Surrogate-model predictions

Task: estimate the surrogate r2SCAN result for the Cr interstitial in charge state +1 in HfZrO4 (ordered ferroelectric).
Answer: migration barrier 2.18 eV

Task: estimate the ML-r2SCAN result for migration of interstitial Mo in SiC (space group P63mc) (4H, charge +3).
Answer: long-range migration barrier 2.9 eV

Q: What does ML-predicted r2SCAN give for Mn_Y + V_Y complex, q = +1 in rhombohedral YOF?
A: The migration barrier is 3.3 eV.

Task: estimate the ML-predicted r2SCAN result for Pd on interstitial sites in the +1 charge state in zinc-blende GaP.
Answer: hopping barrier for long-range diffusion 0.38 eV

Q: What does ML-predicted HSE06 give for the B interstitial in charge state -1 in CdTe (zinc-blende)?
A: The migration barrier is 0.9 eV.

Q: What does ML-predicted HSE06 give for the interstitial W atom in the +4 charge state in TiO2 (rutile)?
A: The migration barrier is 1.76 eV.

Task: estimate the ML-estimated r2SCAN result for migration of interstitial phosphorus in ZnO (space group P63mc) (wurtzite, charge -1).
Answer: migration barrier 1.16 eV